Surrogate-model predictions

estimated r2SCAN+rVV10 predicts that Pbam Ti9Se2(010) on P6/mmm NbAu2(10-11) has a work of separation of 2.7 J/m².
estimated r2SCAN+rVV10 gives Pnma Sb2S3(101) on R-3m NaLuS2(10-14) a work of separation of 0.5 J/m².